A fitted model's guesses for known or invented materials.

With ML-r²SCAN, we obtain for amorphous La49Nb46Ti5 oxide (remark: a learned potential made the glass) a static dielectric constant of 23. Calculations on La$_{2}$O$_{3}$-HfO$_{2}$-Nb$_{2}$O$_{5}$ glass (molar ratio 39.6:50.7:9.7) with ML-r²SCAN (remark: a learned potential made the glass) yield a static dielectric constant of 23. With ML-r²SCAN, we obtain for amorphous Al20Te80 (remark: a learned potential made the glass) a static dielectric constant of 23. Calculations on Si$_{0.39}$Sc$_{0.37}$Y$_{0.24}$O$_{0.68}$N$_{0.68}$ glass with ML-r²SCAN (remark: a learned potential made the glass) yield a static dielectric constant of 16. With ML-r²SCAN, we obtain for amorphous Sn52In28As20 oxide (remark: a learned potential made the glass) a static dielectric constant of 14. With ML-r²SCAN, we obtain for Zr$_{40}$Si$_{31}$Al$_{15}$O$_{14}$ glass (mass density 2.638 g cm⁻³) (remark: a learned potential made the glass) a static dielectric constant of 18. Calculations on In$_{2}$O$_{3}$-Al$_{2}$O$_{3}$-Ga$_{2}$O$_{3}$-ZnO glass (molar ratio 51.4:27.6:11.4:9.5) with ML-r²SCAN (remark: a learned potential made the glass) yield a static dielectric constant of 13. With ML-r²SCAN, we obtain for W$_{0.82}$Al$_{0.18}$O$_{1.07}$N$_{1.11}$ glass (remark: a learned potential made the glass) a static dielectric constant of 17. With ML-r²SCAN, we obtain for Ga$_{0.56}$Zr$_{0.21}$La$_{0.14}$Si$_{0.09}$O$_{0.22}$N$_{0.95}$ glass (remark: a learned potential made the glass) a static dielectric constant of 19. With ML-r²SCAN, we obtain for SiO$_{2}$-GeO$_{2}$-P$_{2}$O$_{5}$ glass (molar ratio 65.6:23.3:11.1) (remark: a learned potential made the glass) a static dielectric constant of 4.4. With ML-r²SCAN, we obtain for amorphous Al44Si34Zn17Ni5 oxide (remark: a learned potential made the glass) a static dielectric constant of 7.2. Calculations on amorphous Fe53Al34Ti13 oxide with ML-r²SCAN (remark: a learned potential made the glass) yield a static dielectric constant of 14. With ML-r²SCAN, we obtain for S$_{47}$Se$_{43}$Ge$_{10}$ glass (remark: a learned potential made the glass) a static dielectric constant of 6.1. With ML-r²SCAN, we obtain for glassy Al$_{66}$Zr$_{29}$Mo$_{5}$ (mass density 2.543 g cm⁻³) (remark: a learned potential made the glass) a static dielectric constant of 17. With ML-r²SCAN, we obtain for Te$_{49}$Se$_{34}$Ge$_{17}$ glass (remark: a learned potential made the glass) a static dielectric constant of 18. With ML-r²SCAN, we obtain for amorphous Al64Sc36 oxide (remark: a learned potential made the glass) a static dielectric constant of 12.